Surrogate-model predictions

CdTe, +2 state of diffusing S interstitials, zinc-blende
functional: surrogate r2SCAN
activation energy for migration: 0.71 eV

4H-SiC, substitutional As on the C sublattice diffusing with a C vacancy carrying total charge +1
functional: ML-HSE06
hopping barrier for long-range diffusion: 4.89 eV

CaF2 (space group Fm-3m), Ta atom at an interstitial site with charge +1, fluorite-type
functional: ML-estimated r2SCAN
diffusion barrier: 1.56 eV

TiO2 (space group I41/amd), Co atom at an interstitial site in the +2 charge state, anatase
functional: ML-r2SCAN
diffusion barrier: 0.81 eV

SiGe (space group F-43m), migration of interstitial boron, ordered zinc-blende, charge +3
functional: ML-r2SCAN
migration barrier: 0.47 eV

C, substitutional Li on the C sublattice diffusing with a C vacancy, q = -1, diamond-cubic
functional: ML-predicted HSE06
long-range migration barrier: 7.97 eV

zinc-blende GaP, W_int(+1)
functional: ML-estimated HSE06
migration barrier: 1.3 eV

SiO2 (space group P3221), interstitially diffusing Sc with charge +3, α-quartz
functional: surrogate r2SCAN
migration barrier: 0.45 eV

ZrO2 (space group P21/c), interstitial Au diffusion, monoclinic, charge +1
functional: ML-estimated HSE06
migration barrier: 2.43 eV

ZnO, In interstitial in the +3 charge state, wurtzite
functional: surrogate r2SCAN
activation energy for migration: 1.12 eV

TiSi2, Zn_Si-V_Si pair, C54
functional: ML-predicted r2SCAN
kinetic barrier to long-range diffusion: 1.02 eV

Sc2O3 (space group Ia-3), C on interstitial sites carrying total charge 0, bixbyite
functional: surrogate r2SCAN
rate-limiting migration barrier: 2.24 eV